# Predictions of a model fitted to DFT for known or invented materials (not simulated directly)

## Ir<sub>3</sub>In<sub>4</sub> (R-3m), (10-14) facet
ML-RPBE results
O adsorption energy (RPBE): 0.76 eV

## W<sub>3</sub>C<sub>2</sub> (P6<sub>3</sub>/mcm)
ML-DFT-r2SCAN results
electron-phonon resistivity at 300 K: 54 uOhm cm

## bcc tantalum, isolated Si solute atom
ML-DFT-r2SCAN results
enthalpy of solution from the pure element: -0.68 eV

## Sr3CaIr2O9 (C2/c), Sr and Ca on each other's sites, charge: 0
ML-DFT-r2SCAN results
energy required to interchange two atoms on nearby lattice sites: 1.51 eV

## PbTi<sub>0.75</sub>Zr<sub>0.25</sub>O<sub>3</sub>–LaInO<sub>3</sub> heterointerface, pseudomorphic on PbZr<sub>0.5</sub>Sn<sub>0.5</sub>O<sub>3</sub>(001)
an ML model of a dielectric-dependent hybrid with spin–orbit coupling results
remark: this method failed a lab check
valence band lineup (PbZr<sub>0.25</sub>Ti<sub>0.75</sub>O<sub>3</sub> measured from LaInO<sub>3</sub>): 0.86 eV

## Na<sub>3</sub>RhH<sub>6</sub> (Pnma)
ML-DFT-r2SCAN results
m<sub>e</sub>*: 0.71 m_e

## Zr4MnPd3 (P4/mmm), (104) surface
ML-DFT-r2SCAN results
surface energy γ: 1.56 J/m²

## AgGa<sub>3</sub>As<sub>2</sub>Se<sub>2</sub> (P-4m2), Hf substituting for Se, optimal growth conditions for forming the defect
ML-r2SCAN with HSE06 band edges results
remark: further charges may be stable
energy of defect formation with the Fermi level at the gap centre: 3.50 eV

## Ti<sub>5</sub>Pd<sub>6</sub>Cu (Immm), (015) facet
ML-DFT-r2SCAN results
surface energy γ: 1.86 J/m²

## ZnZrSb2 (I-42d), temperature: 300
ML-r2SCAN+rVV10 results
average LTC at 300 K excluding isotope scattering, from r2SCAN Boltzmann transport calculations: 3.6 W m⁻¹ K⁻¹

## InGaP<sub>2</sub>(001) contacted by Pd<sub>2</sub>Si
ML-DFT-r2SCAN results
specific interfacial energy: 0.91 J/m²

## interface between crystalline IrTa and HfO<sub>2</sub>, with 2 interfacial O atoms per nm²
ML-DFT-r2SCAN results
remark: a learned potential made the glass; this method failed a lab check
effective workfunction Φ<sub>eff</sub>: 4.31 eV

## amorphous yttrium titanium oxide (Ti/(Y+Ti) = 0.13)
ML-r2SCAN+rVV10 results
remark: a learned potential made the glass
gravimetric density: 5.00 g/cm³

## BaZn<sub>2</sub>As<sub>2</sub> (P-3m1), temp. 300 K
ML-DFT-r2SCAN results
κ<sub>L</sub> (isotopically pure): 4.2 W m⁻¹ K⁻¹

## Mg<sub>5</sub>CdSe<sub>6</sub> (P-1), (101) facet
ML-DFT-r2SCAN results
VBM depth below vacuum: 5.56 eV

## Ag(110)–PtSe<sub>2</sub> monolayer interface
ML-r2SCAN+rVV10 results
unrelaxed W<sub>sep</sub>: 0.93 J/m²

## Ti<sub>3</sub>Ga<sub>7</sub> (C2/m), (11-2) facet
ML-DFT-r2SCAN results
workfunction: 4.39 eV

## MnTiSe4 (P-3m1), (0001) surface
ML-r2SCAN+rVV10 results
workfunction: 5.54 eV

## NbF2Cl2 (Immm)
ML-r2SCAN+rVV10 results
average LTC at 300 K excluding isotope scattering, from r2SCAN Boltzmann transport calculations: 4.8 W m⁻¹ K⁻¹

## K<sub>5</sub>NaCl<sub>6</sub> (C2/m)
ML-r2SCAN+rVV10 results
heat of formation: -2.25 eV atom⁻¹

## ZnO(0001) contacted by CoSi
ML-r2SCAN with HSE06 band edges results
remark: this method failed a lab check
n-type barrier height: -0.65 eV

## Sr<sub>4</sub>CoNbO<sub>8</sub> (Cmmm)
ML-r2SCAN+U results
hole effective mass: 2.99 m_e

## KCuMgTe<sub>2</sub> (P3m1)
ML-DFT-HSE06 results
heat of formation: -0.86 eV atom⁻¹

## β-Al<sub>0.5</sub>In<sub>0.25</sub>Ga<sub>1.25</sub>O<sub>3</sub>–β-Al<sub>1.25</sub>In<sub>0.5</sub>Ga<sub>0.25</sub>O<sub>3</sub> heterointerface, pseudomorphic on β-Al<sub>0.5</sub>Ga<sub>1.5</sub>O<sub>3</sub>(010)
an ML model of a dielectric-dependent hybrid with spin–orbit coupling results
remark: this method failed a lab check
valence band lineup (β-Al<sub>0.5</sub>In<sub>0.25</sub>Ga<sub>1.25</sub>O<sub>3</sub> measured from β-Al<sub>1.25</sub>In<sub>0.5</sub>Ga<sub>0.25</sub>O<sub>3</sub>): 0.24 eV

## PaTa<sub>8</sub>V<sub>7</sub>O<sub>40</sub> (Cm), Pa interstitial migration, ion charge: 2, path: the easiest
ML-HSE06 on a learned potential's paths results
migration energy: 2.16 eV

## Mg(0001) on La2SiO5(100) (X1 oxyorthosilicate structure)
ML-r2SCAN+rVV10 with HSE06 band edges results
n-type barrier height: 1.69 eV

## Fe<sub>2</sub>Zn<sub>3</sub> (I4/mmm), (101) facet
ML-DFT-PBEsol results
workfunction: 4.32 eV

## Y(0001) in contact with MgF<sub>2</sub>(101)
ML-r2SCAN+rVV10 with HSE06 band edges results
n-type barrier height: 1.96 eV

## Al<sub>0.1875</sub>In<sub>0.8125</sub>P–AlSb<sub>0.875</sub>As<sub>0.125</sub> heterointerface, pseudomorphic on In<sub>0.49</sub>Ga<sub>0.51</sub>As(110)
ML-HSE06 with spin–orbit coupling results
remark: this method failed a lab check
conduction band lineup (AlAs<sub>0.125</sub>Sb<sub>0.875</sub> measured from In<sub>0.8125</sub>Al<sub>0.1875</sub>P): 0.24 eV

## Pnma LaRhO3(110) on Ama2 Sr2GeSe4(010)
ML-r2SCAN+rVV10 results
remark: this method failed a lab check
W<sub>sep</sub>: 1.56 J/m²

## Pt(001) in contact with Mo<sub>2</sub>C(111)
ML-r2SCAN+rVV10 results
remark: this method failed a lab check
W<sub>sep</sub>: 4.45 J/m²

## amorphous Ti61Co39 oxide
ML-r2SCAN+rVV10 results
remark: a learned potential made the glass
formation energy E<sub>f</sub>: -2.80 eV atom⁻¹